BiInO3 [Pbam, no. 55] by ML-DD-r2SCANH with spin-orbit coupling -> lowest direct band-to-band transition energy minus band gap in DD-r2SCANH 0.064 eV
Ba3Se6SnTl2 [R-3, no. 148] by ML-DD-r2SCANH with spin-orbit coupling -> lowest direct band-to-band transition energy minus band gap in DD-r2SCANH 0.094 eV
Bi4Hf3Pt4 [I-42m, no. 121] by ML-DD-r2SCANH with spin-orbit coupling -> lowest direct band-to-band transition energy minus band gap in DD-r2SCANH 0.129 eV
GdAlTeO6 [P312] by ML-DD-r2SCANH with spin-orbit coupling -> lowest direct band-to-band transition energy minus band gap in DD-r2SCANH 0.143 eV
As2CuRb5 [P1, no. 1] by ML-DD-r2SCANH with spin-orbit coupling -> lowest direct band-to-band transition energy minus band gap in DD-r2SCANH 0.125 eV
HfO6Th2 [Pbcn, no. 60] by ML-DD-r2SCANH with spin-orbit coupling -> lowest direct band-to-band transition energy minus band gap in DD-r2SCANH 0.035 eV
perovskite CaO3Sn by ML-DD-r2SCANH with spin-orbit coupling -> lowest direct band-to-band transition energy minus band gap in DD-r2SCANH 0.046 eV
B16Te17 [P1, no. 1] by ML-DD-r2SCANH with spin-orbit coupling -> lowest direct band-to-band transition energy minus band gap in DD-r2SCANH 0.235 eV